# Output of a DFT surrogate for real and hypothetical materials (not simulated directly)

Formula, Theory, Remark, Work of separation [J m-2]
cubic ThN(111) with a CsCl-type PrMg(110) overlayer, ML-r2SCAN+rVV10, this method failed a lab check, 2.33